Rough figures, taken from calculations and perturbed at random.

Estimated φBn for PtZn on AlGaN2(0001) (remark: this method failed its lab check) (approximate r²SCAN with HSE06 band edges): 1.63 eV.
We consider an YPt₂(100)/AgAuF₄(100) stack (remark: this method failed a lab check: a barrier's change between two metals on one substrate), for which the approximate r²SCAN+rVV10 with HSE06 band edges φBn is about 1.45 eV.
For Mo on AlAs(001) (remark: this method failed a lab check: a barrier's change between two contacts on one III–V crystal; this method failed a lab check: a barrier's change between two nitrides or other such compounds on Si or Ge), the approximate r²SCAN with HSE06 band edges φBn is 0.56 eV.
Within approximate r²SCAN with HSE06 band edges, the φBn for the α-Ga₂O₃(0001)/BaGe interface (remark: this method failed its lab check) comes to about 0.1 eV.
